ML-r2SCAN meta-GGA gives ScAl3C3 (space group Pnma, No. 62) a formation energy of -0.4 eV per atom.